# Properties predicted by machine learning for known or invented materials

| crystal | symmetry | system | theory | remark | transition level ε(+1/0) measured from the VBM [eV] |
|---|---|---|---|---|---|
| monoclinic Zn$_2$Ge$_2$As$_3$P | C2, monoclinic | Pm dopant on a Ge site | ML-r2SCAN with HSE06 band edges | further charges may be stable; 4f levels left out | 0.0 |
| rhombohedral ZnPdF$_6$ | R$\bar{3}$, rhombohedral | In dopant on a Zn site | ML-HSE06 hybrid DFT | further charges may be stable | 2.6 |
| CaAu2F8 | P21/c | Au on Ca's site | ML-r2SCAN with HSE06 band edges | further charges may be stable | 1.2 |
| tetragonal BaMgBiF | P4/nmm, tetragonal | Sc dopant on a Ba site | ML-r2SCAN+rVV10 with HSE06 band edges | further charges may be stable | 1.2 |
| tetragonal Ba$_4$Bi$_2$O | I4mm, tetragonal | Mn dopant on a Ba site | ML-r2SCAN+rVV10 with HSE06 band edges | further charges may be stable | 0.1 |
| orthorhombic Hg$_2$ZnS$_3$ | Cmc2$_1$, orthorhombic | Mn dopant on a Zn site | ML-r2SCAN with HSE06 band edges | further charges may be stable | 0.4 |
| cubic Sr$_3$BiN | Pm$\bar{3}$m, cubic | H interstitial defect | ML-DD-RSH-CAM | further charges may be stable | 1.0 |
| rhombohedral SrAl$_{10}$S$_{16}$ | R3m, rhombohedral | La dopant on a Sr site | ML-r2SCAN with HSE06 band edges | further charges may be stable | 2.7 |
| orthorhombic Mg$_2$ZnO$_3$ | Cmc2$_1$, orthorhombic | F dopant on an O site | ML-r2SCAN with HSE06 band edges | further charges may be stable | 4.2 |
| tetragonal SrAu$_2$O$_4$ | I4$_1$/a, tetragonal | La dopant on a Sr site | ML-HSE06 hybrid DFT | further charges may be stable | 2.8 |
| tetragonal Ag$_2$CaO$_4$ | I4$_1$/a, tetragonal | vacancy on the O sublattice | ML-DD-RSH-CAM | further charges may be stable | 1.4 |
| tetragonal MgMnCd$_8$Te$_{10}$ | I$\bar{4}$, tetragonal | H interstitial defect | ML-r2SCAN+rVV10 with HSE06 band edges | further charges may be stable | 1.1 |